Machine-learning estimates for real and hypothetical materials (not calculations).

At the ML-r2SCAN+rVV10 with HSE06 band edges level, the bismuth oxyselenide (112)/GST124(0001) heterointerface shows a valence band lineup (Bi2O2Se measured from GeSb2Te4) of -0.58 eV.
At the ML-DFT (r2SCAN) level, HgNa2Pd9 in P4/mmm, tetragonal shows a bulk modulus of 123 GPa.